Values estimated by a neural network for possibly hypothetical materials (not first-principles results).

| Crystal | Symmetry | Case | Method | Remark | Result |
|---|---|---|---|---|---|
| Li$_6$LaP$_3$ | R$\bar{3}$m | temperature: 300 | ML-r2SCAN | - | r2SCAN-BTE orientationally averaged lattice thermal conductivity at 300 K in the isotopically pure limit 2.2 W/mK |
| In$_2$O$_3$ (110) (bixbyite type)–CuZn (110) interface | - | - | ML-r2SCAN+rVV10 | this method failed a lab check | interfacial work of separation 1.5 J m-2 |
| olivine-structured BeAl$_2$O$_4$ (101)–Na (110) interface | - | - | ML-r2SCAN+rVV10 | this method failed a lab check | interfacial work of separation 0.9 J m-2 |
| β-Al$_{0.25}$In$_{0.5}$Ga$_{1.25}$O$_3$/β-Al$_{0.25}$Ga$_{1.75}$O$_3$ interface (substrate: β-Al$_{0.5}$In$_{0.5}$GaO$_3$(010)) | - | - | an ML model of a dielectric-dependent hybrid+SOC | this method failed a lab check | band offset VBM(β-Al$_{0.25}$In$_{0.5}$Ga$_{1.25}$O$_3$) − VBM(β-Al$_{0.25}$Ga$_{1.75}$O$_3$) 0.0 eV |
| a-SiO$_2$/(Sc,Sn)O$_x$/a-HfO$_2$ (Sc:Sn = 75:25 in the interlayer) | - | - | ML-r2SCAN | a learned potential made the glass; this method failed a lab check; the HfO2 is largely crystalline | threshold voltage shift -0.15 V |
| Lu$_2$Al$_4$Ga$_4$Sn$_2$O$_{19}$ | Cmcm | - | ML-r2SCAN+U | without LO-TO splitting | highest optical phonon frequency at Γ 872 cm⁻¹ |
| orthorhombic CoAsS (010)/antiperovskite K$_3$OI (100) stack | - | - | ML-r2SCAN+rVV10 with HSE06 band edges | - | band offset VBM(CoAsS) − VBM(K$_3$OI) 0.0 eV |
| ZnSiAs$_2$ | I$\bar{4}$2d | Zn and Si on each other's sites, charge: 0 | ML-r2SCAN | - | swap energy ΔE$_{swap}$ for two nearby atoms 1.1 eV |